Estimates, from a fitted model

Hint: CsCSeO has an ML-estimated melting point of 463 K.
Hint: Zr3F (Fm-3m) has an ML-estimated melting point of 1189 K.
Hint: TiOSi has an ML-estimated melting point of 1752 K.
Hint: Ba3Tm2S6 has an ML-estimated melting point of 2110 K.